amorphous P34In34Si32 oxide
functional: ML-r²SCAN+rVV10
remark: a learned potential made the glass
density ρ: 3.72 g cm⁻³